Machine-learning estimates, not calculations

surrogate HSE06 gives Na on Hf's site next to Ta on Hf's site in HfO2 [Pca21] (remark: shallow levels aren't counted) a 0/-2 thermodynamic level (from VBM) of 1.43 eV.